compound & method & remark & Ec − EF at the interface [eV] \\
\hline
interface between Au3In and germanium(110) & ML-r2SCAN with HSE06 band edges & this method failed a lab check & 0.7 \\
interface between Re2P and germanium(111) & ML-r2SCAN with HSE06 band edges & this method failed a lab check & 0.6 \\